Mo5O12 (space group Ia-3d); ML-hybrid DFT (HSE06); estimated energy band gap 1.8 eV